Estimates, from a fitted model

Each compound, then its ML-estimated highest optical mode frequency [cm^-1]
BaGe3PbO9 is 885
CsYbPd2SeF6 is 544
NdSi2Se is 375
LiMnPHO5 is 2488
Te0.9Se0.1O2 is 809
Li3SbS4 is 439
Ga2MnCaO6 (gallium manganese calcium oxide) is 758
CeFe4Sn12 intermetallic is 220
GaAs0.64P0.36 (space group F-43m) is 355
Cr2PdRb2 (space group P-3m1) is 300
Sr2MgSi2S7 is 603
Si0.81Ge0.19 (space group #227) is 505
Eu2ZnAs2 (europium zinc arsenide) is 207
Pr3SnN0.855H0.045O0.05 is 363
In3AsP2 is 320
Ni3SeS3F is 463